Estimates for ideal, clean interfaces

ML-r2SCAN+rVV10 predicts that a film of BaNbO3(110) [Pm-3m] on ZnSnP2(101) [I-42d] (remark: this method failed a lab check: work of separation) has a work of separation of 1.21 J/m².

ML-r2SCAN+rVV10 gives a film of Ni2Si(001) [Pnma] on SrCu2O2(100) [I41/amd] (remark: this method failed a lab check: work of separation) a work of separation of 1.85 J/m².

ML-r2SCAN+rVV10 predicts that a film of Co2MnGe(111) [Fm-3m] on NbAs2(20-1) [C2/m] has a work of separation of 3.21 J/m².

ML-r2SCAN+rVV10 gives ζ-Fe2N-structured W2C(111) with a Pb(001) overlayer (remark: this method has passed no lab check, and failed one on pairs that react) a work of separation of 2.02 J/m².

ML-r2SCAN+rVV10 gives a film of Mg(0001) [P63/mmc] on AgAlSe2(103) [I-42d] (remark: this method failed a lab check: work of separation) a work of separation of 0.99 J/m².

ML-r2SCAN+rVV10 gives a film of BaSnO3(110) [Pm-3m] on AlWO4(20-1) [C2/m] a work of separation of 0.8 J/m².

ML-r2SCAN+rVV10 gives a film of AuSn(0001) [P63/mmc] on Ga2O3(0001) [R-3c] (remark: this method failed a lab check: work of separation) a work of separation of 1.05 J/m².

ML-r2SCAN+rVV10 predicts that P-3m1 BaMg2Sb2(0001) on P4/nmm LiOH(001) has a work of separation of 0.53 J/m².

ML-r2SCAN+rVV10 predicts that a film of Sn(100) [I41/amd] on TiB2(10-11) [P6/mmm] has a work of separation of 1.88 J/m².

ML-r2SCAN+rVV10 predicts that a film of MoP(10-10) [P-6m2] on TaSe3(10-1) [P21/m] has a work of separation of 0.32 J/m².

ML-r2SCAN+rVV10 predicts that a film of Mo3Ge(100) [Pm-3n] on Cu3VSe4(100) [P-43m] (remark: this method failed a lab check: work of separation) has a work of separation of 1.83 J/m².

ML-r2SCAN+rVV10 gives a film of RuSe2(100) [Pa-3] on YCuS2(100) [Pnma] a work of separation of 0.92 J/m².

ML-r2SCAN+rVV10 gives a film of NbIr3(100) [Pm-3m] on ScAs(100) [Fm-3m] a work of separation of 3.81 J/m².

ML-r2SCAN+rVV10 predicts that a film of Sc3InN(100) [Pm-3m] on Ta(110) [Im-3m] has a work of separation of 3.11 J/m².

ML-r2SCAN+rVV10 predicts that a film of TaMoN(001) [P4/nmm] on NdGa2(10-11) [P6/mmm] has a work of separation of 1.68 J/m².

ML-r2SCAN+rVV10 gives a film of YB4(100) [P4/mbm] on Ba2ZnBi2(110) [Ibam] (remark: this method failed a lab check: work of separation) a work of separation of 1.61 J/m².

ML-r2SCAN+rVV10 predicts that a film of CuAu3(110) [Pm-3m] on NbIr(110) [P4/mmm] has a work of separation of 3.49 J/m².

ML-r2SCAN+rVV10 gives a film of InSb(100) [F-43m] on Ba2PbO4(001) [I4/mmm] a work of separation of 0.77 J/m².

ML-r2SCAN+rVV10 predicts that a film of Ti3O(0001) [P-31c] on TiS3(001) [P21/m] (remark: this method failed a lab check: work of separation) has a work of separation of 4.77 J/m².

ML-r2SCAN+rVV10 predicts that a film of NdS(100) [Fm-3m] on LiI(110) [Fm-3m] (remark: this method failed a lab check: work of separation) has a work of separation of 0.51 J/m².

ML-r2SCAN+rVV10 predicts that a film of TiS3(001) [P21/m] on SrZn2As2(10-11) [P-3m1] has a work of separation of 0.46 J/m².

ML-r2SCAN+rVV10 gives Pm-3m YPt3(111) on Pm-3m Ni3Si(111) a work of separation of 3.5 J/m².

ML-r2SCAN+rVV10 predicts that a film of Er(0001) [P63/mmc] on Ba3SiO5(001) [I4/mcm] (remark: this method failed a lab check: work of separation) has a work of separation of 1.27 J/m².

ML-r2SCAN+rVV10 predicts that a film of LiOH(001) [P4/nmm] on ThOS(001) [P4/nmm] has a work of separation of 0.24 J/m².